Approximate values from a learned model for real and hypothetical materials

We ran ML-r2SCAN on a (10-17)-oriented rhombohedral Zr4W2Re7 surface (R-3m, rhombohedral) and found that its work function φ is 3.96 eV.

When the AlSb(110)/MgB7(010) heterointerface is calculated with ML-r²SCAN+rVV10 with HSE06 band edges, the barrier height for holes going from AlSb to MgB7 is 0.44 eV.

We ran ML-HSE06 on tetragonal BaZrTi2Ni2O9 (I-4m2, tetragonal) and found that its optical permittivity ε_opt is 4.80.

When a RuO2(110)/Ba2SnO4(001) Schottky contact is calculated with ML-r²SCAN+rVV10 with HSE06 band edges (remark: this method failed a lab check), the barrier height ΦBn is 3.02 eV.

When a (001)-oriented monoclinic Sr3PbGa surface (P21/m, monoclinic) is calculated with ML-r2SCAN, the surface energy per unit area is 0.48 J m⁻².

We ran ML-r²SCAN+U on monoclinic BaV(SO4)2 (Pm, monoclinic) and found that its modulus of rigidity is 27.7 GPa.

We ran ML-r2SCAN on amorphous Sn0.31Zn0.28Hf0.26Ga0.15O1.65 (remark: a learned potential made the glass) and found that its total dielectric constant (electronic + ionic) is 15.3.

We ran ML-r²SCAN+rVV10 on amorphous aluminum tantalum oxynitride (Ta/(Al+Ta) = 0.05, N/(N+O) = 0.3) (remark: a learned potential made the glass) and found that its formation energy E_f is -2.61 eV atom⁻¹.

When a (001)-oriented orthorhombic RuTa3S8 surface (Imm2, orthorhombic) is calculated with ML-PBEsol, the surface energy per unit area is 0.11 J m⁻².

We ran ML-r2SCAN on tetragonal BaWO4 (I41/a, tetragonal) (temp. 300 K) and found that its isotopically pure lattice thermal conductivity is 2.51 W m⁻¹ K⁻¹.

We ran ML-r²SCAN+D3 on amorphous S0.45Te0.23Si0.15Ge0.12Se0.05 (remark: a learned potential made the glass) and found that its energy of formation is -0.33 eV atom⁻¹.

We ran ML-r²SCAN+rVV10 on the (10-17) surface of Sc2PdSe (R-3m) and found that its work function φ is 3.55 eV.